Values estimated by a neural network (not calculations)

C24H16O4 (#5)
functional: ML-r2SCAN+rVV10
specific isochoric heat capacity cv at T = 298 K: 1.07 kJ/(kg K)

ZrCr5Ru6 (#71)
functional: ML-r2SCAN
width of the hyperbolic frequency range: 0.000 eV

Rb4Ba2SnP4 (#9)
functional: ML-r2SCAN+rVV10 and r2SCAN
average ħω_LO: 23.0 meV

Y2ScIr4Ge3 (#115)
functional: ML-r2SCAN
atomisation energy per atom including spin-orbit effects: 5.82 eV/atom